# Learned estimates of DFT results for real and hypothetical materials (not calculations)

[ML-HSE06] NbO5P(001) (space group P212121, #19), from the bulk band edges: ionization energy = 10.1 eV
[ML-r2SCAN+rVV10 with HSE06 band edges] Pr2O2Se(0001) deposited on BaHBr(001) (remark: 4f levels left out): valence offset (film less substrate) = 1.1 eV
[an ML model of a learned potential] amorphous Ta57Sc23Ti15Si5 oxide: density = 5.7 g/cm³
[ML-r2SCAN+rVV10] amorphous In64Zn21Ga15 oxide (remark: a learned potential made the glass): Young's modulus = 107 GPa
[ML-r2SCAN+D3] amorphous As26Se14Si5S55 (remark: a learned potential made the glass): formation energy = -0.1 eV/atom
[ML-HSE06 on a learned potential's paths] Ca2O6UZn (space group Fm-3m, #225), Zn interstitial migration, ion charge: 2, path: the easiest: migration barrier = 0.4 eV
[ML-r2SCAN+rVV10 with HSE06 band edges] La3TaO7(110) deposited on K2PtS2(011): valence offset (film less substrate) = -1.5 eV
[ML-r2SCAN+rVV10] Cs3Bi2Ta3O12 (space group C2/m), (11-1) surface: surface energy = 0.5 J/m2
[ML-r2SCAN+rVV10 with HSE06 band edges] Cr(110) contact to 1L-BiOI (remark: this method failed a lab check): electron barrier = -0.6 eV
[ML-r2SCAN] CuH2Ti2 (space group I4/mmm, #139): bulk modulus = 145 GPa
[ML-DD-RSH-CAM] Ga2O4Zn (space group Imma, #74), point defect Ga_Zn (remark: further charges may be stable): transition level above valence band (+1/0) = 4.8 eV
[ML-r2SCAN and r2SCAN+rVV10] RbTlTe2 (space group I4/mcm): electronic permittivity = 8.0
[ML-HSE06 with spin–orbit coupling] junction between Hg0.625Cd0.375S and Al0.5Ga0.5As0.4375Sb0.5625 on In0.4375Al0.5625As(001) (remark: this method failed a lab check): electron barrier from the first layer into the second = 1.5 eV
[ML-r2SCAN] BaSr4Ca4Eu3H16F8 (space group P2/c): shear modulus = 30 GPa
[ML-r2SCAN+rVV10] TiGe2O6 (space group P42/mnm), (311) surface: ionization energy = 8.0 eV
[ML-r2SCAN+rVV10 with HSE06 band edges] film of NiAl(110) on X1 oxyorthosilicate-structured La2SiO5(−101): electron barrier = 2.6 eV
[ML-r2SCAN+rVV10 with HSE06 band edges] cubic CuI(110) deposited on Ho2O3(110) (remark: 4f levels left out): valence offset (film less substrate) = 2.2 eV
[ML-PBEsol] HfNb2Sb (space group P42/mmc), (211) surface: surface energy = 1.8 J/m2
[ML-r2SCAN] AlIn6Mg5SnY2 (space group Cmm2, #35): mean linear thermal expansion at 300 K = 18 ppm/K
[ML-r2SCAN+rVV10] Sb39Ge21Se40 glass (remark: a learned potential made the glass): density = 5.3 g/cm³
[ML-r2SCAN+rVV10] AlInMgSe4 (space group I-4, #82) (remark: without LO-TO splitting): top optical phonon = 376 cm-1
[ML-r2SCAN with HSE06's shift] 37.1Al2O3-57.1MgO-5.7Nb2O5 glass (mol%) (remark: a learned potential made the glass; this method failed a lab check): estimated Tauc gap = 4.7 eV
[ML-r2SCAN+rVV10] Si77H23 glass (mass density 2.048 g cm⁻³) (remark: a learned potential made the glass): formation energy = 0.2 eV/atom
[ML-r2SCAN] Hf/GaSb(110) Schottky contact: interface energy = 0.0 J/m²